Neural-network predictions:

ML-r2SCAN+rVV10 gives RuAg<sub>2</sub>Ni<sub>4</sub>Ba<sub>4</sub> (C2/m) an average speed of sound of 1.76 km/s.
ML-DFT (r2SCAN) gives aluminium tantalate (I4<sub>1</sub>md) an average speed of sound of 4.64 km/s.
ML-DFT (r2SCAN) predicts that ordered Zr<sub>0.5</sub>Ti<sub>0.5</sub>Nb<sub>2</sub> (P2/m) has an average speed of sound of 2.31 km/s.
ML-r2SCAN+rVV10 predicts that CrZn<sub>4</sub>ON<sub>4</sub> (I-4) has an average speed of sound of 3.60 km/s.